| compound | space group | functional | remark | result |
|---|---|---|---|---|
| bilayer FeBr2 | - | ML-r2SCAN+rVV10 | this method failed a lab check | reversible work of separation per unit interface area 0.214 J/m² |
| monoclinic Na5TlZn2Zr2V6O24 | C2/c | ML-r²SCAN | - | shear modulus 31.3 GPa |
| triclinic MnNb2TeO7 | P-1 | ML-r2SCAN+U | without LO-TO splitting | ω_max(Γ) 855 cm^-1 |
| In0.25Ga0.75P/In0.625Ga0.375P on Ge(110) | - | ML-HSE06 + SOC | this method failed a lab check | barrier height for holes going from In0.25Ga0.75P to In0.625Ga0.375P -0.03 eV |